formula, symmetry, theory, bulk modulus [GPa]
Ag₉Au₁₇Te, "Imm2, orthorhombic", ML-r2SCAN, 126